Estimates, from a fitted model

Each compound, then its ML-estimated band gap [eV]
ZnNaN is 1.4
Co₃LaCaO₇ is 1.0
Pr₃PSe₂O (space group #12) is 1.6
La₄Ge₂.₂₅Si₀.₇₅S₆O₆ is 3.6
In₀.₀₄Ga₀.₉₆N is 3.1
LiNbY₀.₀₀₇₆O₂.₉₅S₀.₀₅ is 3.6
CsCeCd0.98Zn0.02Se3 is 2.4
Cd₀.₁In₀.₉₃Te₀.₀₇Sb₀.₉ is 0.32
FeLuS₃ is 0.79
InSe0.99Te0.01 is 1.3
ZnBiAsO is 0.66
Lu₀.₃₈O₄Tm₀.₆₂V is 3.6
Al₂Sr₂SiO₇ is 6.7
Rb₄Li₉Y₄S₁₂ is 3.5
Yb₂.₇Gd₀.₃Se₄ is 1.5
Tl₂TeSe₃ is 1.1